compound & symmetry & case & theory & remark & result \\
\hline
ScVCoB6 & P2/m & (001) surface & ML-r²SCAN & - & workfunction 4.98 eV \\
Sr$_4$SbPO & I4mm & absolute temperature 300 K & ML-r2SCAN+rVV10 & - & isotopically pure lattice thermal conductivity 1.77 W m⁻¹ K⁻¹ \\
C9H7AsO4Mg & C2/c & As vacancy & ML-DD-RSH-CAM & further charges may be stable & (0/-) charge transition level above the VBM 3.67 eV \\
amorphous Al33Y31Si22Ta14 oxide & - & - & an ML model of a learned potential & - & density 4.41 g cm⁻³ \\
Ba$_4$W$_3$S$_7$ & Fm$\bar{3}$m & Li interstitial defect & ML-DD-RSH-CAM & further charges may be stable & (+/0) charge transition level above the VBM 1.98 eV \\
single-layer PdS$_2$ contacted by Os(10$\bar{1}$0) & - & - & ML-r2SCAN+rVV10 & - & work of separation without relaxation 4.22 J/m² \\
BiGaO$_2$ & P6$_3$/mmc & (10$\bar{1}$0) surface & ML-RPBE & - & RPBE adsorption energy of H -0.10 eV \\
InBrF$_2$ & Cc & - & ML-HSE & without LO-TO splitting & highest phonon wavenumber at q = 0 (without LO–TO splitting) 490 1/cm \\
GdTb$_2$Al$_5$O$_{12}$ & I4$_1$/acd & - & ML-r2SCAN+rVV10 & - & modulus of rigidity (G) 113 GPa \\
Mg$_3$In$_2$N$_4$ & C2/c & - & ML-r²SCAN & - & compression modulus 118 GPa \\
K0.5Na0.5SbO3/PbZr0.5Sn0.5O3 on SrTiO3(001) & - & - & an ML model of a dielectric-dependent hybrid+SOC & this method failed a lab check & conduction band discontinuity ΔE$_c$ (positive if higher in PbZr$_{0.5}$Sn$_{0.5}$O$_3$) 2.27 eV \\
CaPd$_2$Ga & Fm$\bar{3}$m & - & ML-r2SCAN+rVV10 & - & compression modulus 99 GPa \\
a-Al$_{15.1}$Hf$_{9.1}$Si$_{6.3}$Ta$_{4.6}$O$_{64.9}$ & - & - & ML-r2SCAN+rVV10 & a learned potential made the glass & modulus of elasticity 121 GPa \\
NaCaMnV2(PO4)3 & C2/c & - & ML-r2SCAN+U & - & formation enthalpy -2.67 eV atom⁻¹ \\
Rh$_3$PbTi$_2$ & P$\bar{6}$2m & (20$\bar{2}$1) surface & ML-r²SCAN & - & workfunction 4.21 eV \\
SrZr$_{0.5}$Ti$_{0.5}$O$_3$/LaGa$_{0.5}$Sc$_{0.5}$O$_3$ heterostructure on a (001) LaGaO$_3$ substrate & - & - & an ML model of a dielectric-dependent hybrid+SOC & this method failed a lab check & conduction band discontinuity ΔE$_c$ (positive if higher in LaGa$_{0.5}$Sc$_{0.5}$O$_3$) 2.12 eV \\
Y3AuN & Imma, no. 74 & - & ML-r²SCAN & - & compression modulus 101 GPa \\
La$_2$InGe & Amm2 & - & ML-r²SCAN & - & estimated E$_{gap}$ 0.00 eV \\
Rh$_2$FeIn & Fm$\bar{3}$m & neutral Rh vacancy, Rh-rich regime & ML-r²SCAN & - & defect formation energy 0.86 eV \\
Mg$_2$PIrO$_6$ & R3 & - & ML-r²SCAN & - & modulus of rigidity (G) 95 GPa \\
AlCdInTcBrO$_7$ & P2$_1$ & - & ML-r²SCAN & - & average electron effective mass 5.7 m0 \\
NiLa$_2$InO$_6$ & R3 & - & ML-r2SCAN+U and HSE06 & - & high-frequency dielectric constant ε$_∞$ 5.58 \\
PrAuTe2 & I41/a & - & ML-HSE & 4f levels left out & estimated E$_{gap}$ 1.04 eV \\
R-3m RbLuO2(0001) on Fm-3m Mg2Sn(111) & - & - & ML-r2SCAN+rVV10 & this method failed a lab check & interfacial work of separation 0.23 J/m² \\